Learned estimates of DFT results for known or invented materials (not simulated directly)

Q: What does ML-r2SCAN meta-GGA give for Al and Si on each other's sites in CaAl2Si2 in P-3m1 (charge: 0)?
A: The energy cost of swapping two nearby atoms is 1.98 eV.

Task: estimate the ML-r2SCAN meta-GGA result for Bi₂Ca₃O₆ in P2/c, #13.
Answer: effective mass of a hole (m*h) 1.51 m0

Q: What does ML-r2SCAN meta-GGA give for La₃Ca₃HS₇ in I4/mmm, #139?
A: The G-modulus is 36.2 GPa.

Q: What does ML-r²SCAN+rVV10 with HSE06 band edges give for Au(001) on LaInO3(100) (orthorhombic perovskite structure)?
A: The electron injection barrier is 2.03 eV.